The following values are all machine-learning estimates of the named functional's results, rather than calculations or measurements. Some random noise has been added.

Using surrogate r²SCAN, we find that the segregation energy (negative when the best interface site is more stable than a site inside the semiconductor) for ruthenium at an interstitial site at the interface of SiGe(100) with an overlayer of Lu (remark: an idealized interface) is -1.8 eV.
The Eb (isolated defects minus complex) for neutral pair from neutral constituents for Li on Ge's site next to interstitial Ni in zinc-blende SiGe (F-43m, an ordered alloy), according to surrogate HSE, is 3.1 eV.
In the case of the manganese interstitial trapped by a vacancy decorated with three S on adjacent substitutional sites in germanium, the interstitial trapping energy (energy before capture minus energy after, neutral charge states throughout) from surrogate HSE is about 2.6 eV.
For one hydrogen atom in an interstitial position at the plane of contact between CrGe (FeSi type) and Si(111) (remark: an idealized interface), the interfacial segregation energy (energy at the preferred interface site, taking the semiconductor interior as zero) expected from surrogate r²SCAN is about -1.4 eV.
For a system consisting of the interface between Au(111) and C49-structured TiSi2(010) containing 0.94 ML of sulfur (remark: not checked against measurements), the surrogate r²SCAN relaxed interfacial work of separation is 0.19 J m⁻².
Density functional theory with surrogate HSE puts the interstitial binding energy (relative to the existing neutral cluster and a distant neutral interstitial, positive if bound) for a dopant-vacancy complex of composition In3V in diamond-cubic germanium (Fd-3m, #227) after capturing the sulfur interstitial at 4.1 eV.
As for rhenium on the zinc site complexed with a sulfur vacancy defect (ReZn–VS) in zinc blende ZnS (F-43m), the binding energy (positive if they attract) (between neutral defects) with surrogate HSE comes out at about 1.26 eV.
For the interfacial work of separation (both surfaces relaxed, impurity retained by the one that binds it more strongly) of an overlayer of Na(110) on LaAlO3(10-10) with aluminum impurities at 7.1e14 cm⁻² at the buried interface (remark: not checked against measurements), surrogate r²SCAN yields 0.6 J m⁻².
The surrogate r²SCAN number for the segregation energy per dopant atom of an extra scandium atom between lattice sites at the interface that Si(100) forms with amorphous Nb2O5 (remark: an idealized interface; a learned potential made the glass) is -3.70 eV.
For an interstitial cobalt atom placed at the NbPt2-on-Si(111) interface (remark: an idealized interface), the interfacial segregation energy at the surrogate r²SCAN level of theory is -1.6 eV.
The interfacial work of separation (both surfaces relaxed, impurity retained by the one that binds it more strongly) that surrogate r²SCAN+rVV10 assigns to Ir(111)/baddeleyite-structured ZrO2(111) with 7.1 atoms/nm² of sulfur between film and substrate (remark: this method failed a lab check: a work of adhesion's change between two substrates) is about 0.5 J m⁻².
Checked the surrogate r²SCAN relaxed separation work (lower of the values for leaving the impurity on the film or on the substrate) for ZrC(001) coated with Tl(0001), with 1 ML of oxygen at the boundary (remark: not checked against measurements) and got 0.37 J m⁻².
For the binding energy (positive if they attract) (between neutral defects) for Cr on Si's site next to interstitial C in α-quartz SiO2 (P3221), the surrogate HSE value is 2.4 eV.
In the surrogate r²SCAN description of the NiAl(110)/BeAl2O4(100) interface with 1.1e15 sulfur atoms per square centimetre (remark: not checked against measurements), the relaxed separation energy per unit area is 0.4 J m⁻².
Within the surrogate HSE approximation, the total binding energy (fully separated minus clustered, neutral charge states throughout) for a single TeS2V defect in diamond-cubic Ge (Fd-3m) takes the value 6.38 eV.
For reference, the surrogate HSE binding energy (positive if they attract) (between neutral defects) for interstitial Cu next to interstitial Ti in rutile SnO2 (P42/mnm) is about 0.5 eV.
The entry for the (Alᵢ–Cr_Cd) defect complex in zinc-blende cadmium telluride (F4̄3m) records the surrogate HSE E_bind for neutral pair from neutral constituents (isolated defects minus complex) as 1.4 eV.
The incremental interstitial binding energy for the dopant-decorated vacancy Te2V in Ge after capturing an interstitial zinc atom (remark: all defects neutral), according to surrogate HSE, is 3.3 eV.
